Provenance: each value below was estimated by a machine-learned model emulating the named method, and none was calculated or measured. Some random noise has been added.

Entry for the nearest-neighbour configuration of a single Fe atom replacing Si and the Fe_i defect in 4H-SiC: ML-HSE06 binding energy (energy released when two neutral defects form a neutral pair) = 3.2 eV.
The ML-HSE06 data give the binding energy (cost of moving the two defects far apart, all species neutral) for an extra Fe atom between lattice sites immediately neighbouring one Re atom in place of a host Cu atom in cuprite Cu2O as 2.2 eV.
The ML-HSE06 result for the binding energy of one Mn atom in place of a host B atom next to the N monovacancy in cubic BN (remark: all defects neutral) is 2.4 eV.
Question: For a single Hf interstitial paired with a single O vacancy at nearest-neighbour distance in GeO2 (P42/mnm) (remark: all defects neutral), what is the pair binding energy in ML-HSE06? Answer: about 1.6 eV.
For hafnon, HfSiO4 with the N interstitial sitting right next to the Zr interstitial, ML-HSE06 gives the pair binding energy (neutral charge states, negative if unbound) as 5.65 eV.
At the ML-HSE06 level, the pair stabilization energy (energy saved by combining two neutral defects into a neutral complex) for the Cu vacancy and the O vacancy side by side in Cu2O is about 1.71 eV.
In the case of the nearest-neighbour pair of Ag occupying one Ga site and one Li atom in an interstitial position in GaAs, the pair binding energy (neutral charge states, negative if unbound) from ML-HSE06 is about 1.8 eV.
